Machine-learning estimates for known or invented materials:

Ba1 Hf1 N4 W1 (space group No. 11)
functional: ML-HSE06
predicted band gap: 3.10 eV

K1 N2 Np1 (space group No. 12)
functional: ML-HSE06
predicted band gap: 2.26 eV

As6 Be6 S1 Se2 Si3 Sr12 (space group No. 2)
functional: ML-HSE06
predicted band gap: 0.83 eV

Mn1 Ni37 O38 (space group No. 148)
functional: ML-HSE06
predicted band gap: 3.83 eV

TiMn3PWO11 (space group C2/c)
functional: ML-HSE06
predicted band gap: 2.72 eV

K2HfH3F3 (space group P212121)
functional: ML-HSE06
predicted band gap: 5.69 eV

Ag1 In1 Se2 Te1 Zr1 (space group No. 63)
functional: ML-HSE06
predicted band gap: 0.21 eV

Bi1 La1 O1 (space group No. 139)
functional: ML-HSE06
predicted band gap: 0.00 eV

GdY15O24 (space group P1)
functional: ML-HSE06
predicted band gap: 5.62 eV

Ba2Ca2As2Se (space group Cm)
functional: ML-HSE06
predicted band gap: 1.90 eV

Cd1 K1 P1 (space group No. 194)
functional: ML-HSE06 with spin-orbit coupling
predicted band gap: 0.91 eV

Rh3SnGe (space group C2/c)
functional: ML-HSE06
predicted band gap: 0.00 eV

CdBeS2 (space group Immm)
functional: ML-GW (G0W0@r²SCAN)
predicted band gap: 3.46 eV

Ba4 Ga1 Pd3 Te12 Y4 (space group No. 2)
functional: ML-DD-RSH-CAM with spin-orbit coupling
predicted band gap: 0.91 eV

Cr1 O4 Tl2 (space group No. 12)
functional: ML-HSE06
predicted band gap: 3.10 eV

Au1 S1 Tl1 (space group No. 63)
functional: ML-GW (G0W0@r²SCAN)
predicted band gap: 1.29 eV

C₁₀H₁₀N₂O₂ (space group No. 14)
functional: ML-HSE06
predicted band gap: 3.79 eV

ZnAs2 (space group C2221)
functional: ML-HSE06+D3
predicted band gap: 1.34 eV

K1 O3 Rb1 Si1 (space group No. 12)
functional: ML-DD-r²SCANH with spin-orbit coupling
predicted band gap: 8.24 eV

Ag1 B14 Cl1 F13 N5 O4 (space group No. 11)
functional: ML-HSE06
predicted band gap: 4.11 eV

Cu4 Hg1 O8 Ti1 (space group No. 1)
functional: ML-HSE06
predicted band gap: 1.32 eV

B1 Cl13 Mg7 S2 (space group No. 121)
functional: ML-HSE06+D3
predicted band gap: 5.06 eV

Rb2Se5 (space group Cmcm)
functional: ML-HSEsol
predicted band gap: 1.51 eV

Rb2 Sb2 Te5 (space group No. 2)
functional: ML-DD-r²SCANH with spin-orbit coupling
predicted band gap: 1.06 eV

BaSBr (space group R3)
functional: ML-HSE06
predicted band gap: 3.70 eV

Hf1 O6 Ra2 Ti1 (space group No. 225)
functional: ML-G0W0 with spin-orbit coupling
predicted band gap: 4.15 eV

Bi5 La3 S15 Sc2 (space group No. 62)
functional: an ML model of an optimally tuned hybrid with spin-orbit coupling
predicted band gap: 1.70 eV

Al7 At1 Cd1 K7 Sn35 (space group No. 2)
functional: ML-HSE06
predicted band gap: 0.37 eV

Sb1 Sc7 Se5 (space group No. 63)
functional: ML-HSE06
predicted band gap: 0.00 eV

Hf3 N2 S1 (space group No. 194)
functional: ML-HSE06
predicted band gap: 0.00 eV

Co1 N1 S1 (space group No. 198)
functional: ML-HSE06
predicted band gap: 2.26 eV

Be1 N4 Si2 Zn1 (space group No. 31)
functional: ML-HSE06
predicted band gap: 5.69 eV